orthorhombic SrLaCsO3 (space group Cmcm); ML-DFT-r2SCAN; effective mass (holes) 2.9 m₀
monoclinic C16H12N4O4Zn (space group C2/c); ML-r2SCAN+rVV10; effective mass (holes) 10 m₀
trigonal RbKCd2P2 (space group P-3m1); ML-r2SCAN+rVV10; effective mass (holes) 0.4 m₀
triclinic C26H26Cu2N8O8 (space group P-1); ML-r2SCAN+rVV10; effective mass (holes) 14 m₀
orthorhombic BaCaLa4In4S14 (space group Pbam); ML-DFT-r2SCAN; effective mass (holes) 1.3 m₀
orthorhombic RbY2Cu3S5 (space group Cmcm); ML-r2SCAN, averaged at 300 K, over all directions; average effective mass of holes 1.2 m₀
Hg2CdZnTe4 (space group R3m); ML-r2SCAN+rVV10; effective mass (holes) 0.5 m₀
orthorhombic RbLiPtSe3 (space group Cmcm); ML-DFT-r2SCAN; effective mass (holes) 1.2 m₀